Estimated by a model fitted to DFT

At the ML-predicted r²SCAN+rVV10 level, I4/mmm NbGa3(001) on Fm-3m Ag(110) shows an interfacial work of separation of 2.02 J m⁻².
At the ML-predicted r²SCAN+rVV10 level, MoP (0001) on Ta (111) shows an interfacial work of separation of 4.75 J m⁻².
At the ML-predicted r²SCAN+rVV10 level, PrMg (110) on TaC (100) shows an interfacial work of separation of 2.22 J m⁻².
At the ML-predicted r²SCAN+rVV10 level, YSi (010) on TaN (10-11) [P-6m2] shows an interfacial work of separation of 3.19 J m⁻².
According to ML-predicted r²SCAN+rVV10, Hf (10-11) on AgBr (100) (remark: this method failed a lab check: work of separation) has an interfacial work of separation of 2.31 J m⁻².
At the ML-predicted r²SCAN+rVV10 level, I-42d CuInTe2(001) on Pa-3 MgSe2(100) shows an interfacial work of separation of 0.42 J m⁻².
At the ML-predicted r²SCAN+rVV10 level, Pm-3n V3Sn(110) on P4/mmm MnIr(110) shows an interfacial work of separation of 4.99 J m⁻².
At the ML-predicted r²SCAN+rVV10 level, P4mm PbTiO3(100) on Pm-3m RbAu(100) shows an interfacial work of separation of 0.7 J m⁻².
According to ML-predicted r²SCAN+rVV10, WS2 (0001) on AlAs (111)A has an interfacial work of separation of 0.35 J m⁻².
At the ML-predicted r²SCAN+rVV10 level, P-3m1 ZrTe2(0001) on C2/m In2Ge2O7(111) (remark: this method failed a lab check: work of separation) shows an interfacial work of separation of 0.35 J m⁻².
According to ML-predicted r²SCAN+rVV10, Fe (100) on FeAl3Si2 (001) has an interfacial work of separation of 4.17 J m⁻².
At the ML-predicted r²SCAN+rVV10 level, Zn (10-10) on CaCl2 (110) (remark: this method failed a lab check: work of separation) shows an interfacial work of separation of 0.26 J m⁻².